Every entry in this file is a machine-learned estimate of what the listed functional would return, not a calculated or measured result. Some random noise has been added.

Within ML-estimated HSE06, the binding energy (positive if they attract) (between neutral defects) for the Be-Li pair ($\mathrm{Be_{Si}}$–$\mathrm{Li_{i}}$) in Si-I comes to 1.59 eV.
The predicted binding energy for neutral pair from neutral constituents (> 0 is attractive) for fluorine on the germanium site next to hydrogen on the silicon site in zinc-blende SiGe (an ordered alloy), using ML-estimated HSE06, is about 2.4 eV.
For the binding energy (positive if they attract) (between neutral defects) for a Pd–Sc defect pair (Pd_Ge–Scᵢ) in zinc-blende Si₀.₅Ge₀.₅ (ordered alloy phase), the ML-estimated HSE06 value is 2.2 eV.
Question: For the dopant-decorated vacancy Sb2P2V in diamond cubic Si (Fd-3m), what is the full dissociation energy (cost of separating the cluster into a vacancy and individual dopants, all neutral) in ML-estimated HSE06? Answer: 6.6 eV.
The entry for a vacant site bordered by two Zn in substitutional positions in α-Ge records the ML-estimated HSE06 full dissociation energy (cost of separating the cluster into a vacancy and individual dopants, all neutral) as 2.0 eV.
System: the tin-fluorine pair (Sn_Ge–F_Si) in zinc-blende Si₀.₅Ge₀.₅ (an ordered alloy); functional: ML-estimated HSE06; pairing energy (positive means attraction) for neutral defects: about 1.0 eV.
Our ML-estimated HSE06 estimate of the E_bind for neutral defects (positive if bound) for a vanadium interstitial next to tin on a lattice site in Si-I is 0.6 eV.
ML-estimated HSE06 | the Na-Mg pair (Na_Si–Mg_Si) in diamond cubic Si (Fd-3m) | E_b (energy cost of separating the pair) for neutral pair from neutral constituents | 1.92 eV
ML-estimated HSE06 puts the incremental binding energy (separate cluster and interstitial minus the combined complex, all neutral) for a single Co interstitial attached to the dopant-decorated vacancy Zn3V in diamond-cubic Ge (Fd-3m) at 1.85 eV.
ML-estimated HSE06 predicts the binding energy (positive if they attract) (between neutral defects) for Na on Ge's site next to interstitial Ta in diamond-cubic Ge (Fd-3m) to be 2.4 eV.
